Estimates for ideal, clean interfaces

MoO$_{2}$ (010) (tugarinovite type)/Cu$_{3}$Au (111) interface
functional: ML-predicted r2SCAN+rVV10
remark: this method has passed no lab check, and failed one on pairs that react
work of separation: 1.1 J/m^2

NbB (001) covered by V$_{3}$B$_{4}$ (110)
functional: ML-predicted r2SCAN+rVV10
work of separation: 4.1 J/m^2

cubic Cs2PtCl6(111)/rhombohedral RbDyO2(0001) junction
functional: ML-predicted r2SCAN+rVV10
work of separation: 0.4 J/m^2

cubic GaN (110) covered by TmAu (100)
functional: ML-predicted r2SCAN+rVV10
remark: this method failed a lab check: work of separation
work of separation: 2.8 J/m^2

P-3m1 La2O2S(01-11) on Pmc21 AlGaN2(110) [wurtzite (10-10)]
functional: ML-predicted r2SCAN+rVV10
work of separation: 1.3 J/m^2

B$_{6}$O (10$\bar{1}$1) covered by MgF$_{2}$ (101)
functional: ML-predicted r2SCAN+rVV10
work of separation: 2 J/m^2

MgH$_{2}$ (100) covered by YNiSb (100)
functional: ML-predicted r2SCAN+rVV10
work of separation: 1.2 J/m^2

MgBr$_{2}$ (0001) covered by Ag (111)
functional: ML-predicted r2SCAN+rVV10
remark: this method failed a lab check: work of separation
work of separation: 0.3 J/m^2